Estimated by a model fitted to DFT

{"compound": "Al2O3", "space_group": "R-3c", "system": "interstitial N atom in the -1 charge state, corundum", "method": "ML-HSE06", "migration energy [eV]": 2.01}
{"compound": "HfO2", "space_group": "Pca21", "system": "Si interstitial carrying total charge +2, polar orthorhombic", "method": "ML-HSE06", "kinetic barrier to long-range diffusion [eV]": 1.88}
{"compound": "wurtzite GaN", "system": "nearest-neighbour pair of an extra Ga atom between lattice sites and the Ge-on-Ga substitution", "method": "ML-predicted HSE06", "binding energy associated with Ge_Ga(+1) + Ga_i(+1) → Ge_Ga–Ga_i(+2) [eV]": -0.23}
{"compound": "zinc-blende GaAs", "system": "first-neighbour pair formed by Si on the As sublattice and the In_Ga substitutional defect", "method": "ML-estimated HSE06", "binding energy (positive if they attract) (between neutral defects) [eV]": -0.04}
{"compound": "wurtzite ZnO", "system": "S occupying one O site and the Be_Zn substitutional defect on neighbouring sites", "method": "ML-estimated HSE06", "binding energy (Fermi level at the valence band's top) [eV]": 0.86}
{"compound": "α-quartz GeO2", "space_group": "P3121", "system": "Fe on Ge's site next to Ti on Ge's site", "method": "ML-estimated HSE06", "binding energy (positive if they attract) (Fermi level at the host's own trapped hole's level) [eV]": 0.14}
{"compound": "diamond cubic Si", "space_group": "Fd-3m", "system": "vacancy of Si next to interstitial Mn", "method": "estimated HSE06", "remark": "shallow levels aren't counted", "ε(+1/0) − E_V [eV]": 0.36}
{"compound": "rutile TiO2", "space_group": "P42/mnm", "system": "Cu_Ti-Sn_Ti complex", "method": "ML-predicted HSE06", "pair binding energy for a Fermi level at mid-gap [eV]": -0.02}
{"compound": "quartz (SiO2)", "space_group": "P3221", "system": "interstitial K atom as a nearest neighbour of a vacancy on the O sublattice", "method": "surrogate HSE06", "binding energy of the neutral pair [eV]": 1.57}
{"compound": "diamond", "system": "Be on C's site next to interstitial N", "method": "ML-HSE06", "charge-neutral pair binding energy [eV]": 4.82}
{"compound": "4H-SiC", "system": "Cl_i-K_i complex", "method": "estimated HSE06", "pair binding energy (Cl_i(-1) + K_i(+1) → Cl_i–K_i(0)) [eV]": 0.89}
{"compound": "CoSi2", "space_group": "Fm-3m", "system": "W migration by the vacancy mechanism, fluorite-type, on Si's site, paired with a vacancy of Si", "method": "ML-estimated r2SCAN", "migration barrier [eV]": 2.16}
{"compound": "wurtzite BeO", "system": "In on Be's site next to a vacancy of O", "method": "ML-HSE06", "remark": "shallow levels aren't counted", "energy of the 0/-1 transition above the valence band top [eV]": 7.1}
{"compound": "crystalline InGaZnO4, with Ga and Zn ordered in rows", "system": "N substituting for O next to the Lu_Ga substitutional defect", "method": "ML-estimated HSE06", "remark": "shallow levels aren't counted", "+5/+4 level, VBM-referenced [eV]": 0.26}
{"compound": "2H-WSe2", "system": "Ge_W-Sc_W complex", "method": "surrogate HSE06", "Fermi-level-dependent binding energy at the valence band's top [eV]": 0.41}
{"compound": "sinoite (Si2N2O)", "system": "nearest-neighbour configuration of a vacancy left by a missing Si atom and S at a site normally held by O", "method": "ML-HSE06", "binding energy associated with S_O(0) + v_Si(0) → S_O–v_Si(0) [eV]": 4.85}
{"compound": "Hf0.5Zr0.5O2 in hafnia's polar orthorhombic form, with Hf and Zr in alternate (001) planes", "system": "C_Hf-Si_Hf pair", "method": "ML-HSE06", "remark": "shallow levels aren't counted", "ε(+2/+1) referenced to the valence band edge [eV]": 0.8}
{"compound": "rutile SnO2", "space_group": "P42/mnm", "system": "Ta replacing a Sn atom beside Se at an O site", "method": "surrogate HSE06", "complex binding energy with E_F at the conduction band's bottom [eV]": -0.02}
{"compound": "hafnon, HfSiO4", "system": "substitutional C on the O site and the Na-on-Si substitution side by side", "method": "surrogate HSE06", "remark": "shallow levels aren't counted", "E(+5/+3) − E_VBM [eV]": 1.77}
{"compound": "ZnSe", "space_group": "F-43m", "system": "Pd migration by the interstitial mechanism, zinc-blende, charge +2", "method": "estimated r2SCAN", "hopping barrier for long-range diffusion [eV]": 0.63}
{"compound": "monoclinic ZrO2", "system": "substitutional P on the Zr sublattice beside substitutional N on the O sublattice", "method": "ML-predicted HSE06", "reaction energy gain for N_O(+2) + P_Zr(+1) → N_O–P_Zr(+3) [eV]": 1.24}
{"compound": "zinc-blende BN", "system": "La occupying one B site in the first coordination shell of substitutional Ta on the B site", "method": "estimated HSE06", "binding energy (positive if they attract) (Fermi level at the conduction band's bottom) [eV]": 0.96}
{"compound": "β-Ga2O3", "space_group": "C2/m", "system": "interstitial Cr next to Ge substituting for Ga", "method": "estimated HSE06", "remark": "shallow levels aren't counted", "ε(+4/+3) − E_V [eV]": 1.02}
{"compound": "zinc monosulfide", "space_group": "F-43m", "system": "interstitial vanadium diffusion, zinc-blende, q = +2", "method": "ML-predicted r2SCAN", "migration barrier [eV]": 1.23}